Estimates, from a fitted model

compound | ML-estimated average atomic volume [Å³]
VCrO₃: 9.69
Cs14CuGe16: 37.8
Ba₂Pb₂ErCu₃O₈: 15.01
TlSrAsS4: 25.9
BaCr₂AsO₁₃: 17.17
NaLaHgWO6: 13.95
KH₁₀C₅SIN₂: 12.53
Y3FeGaTe7: 28.6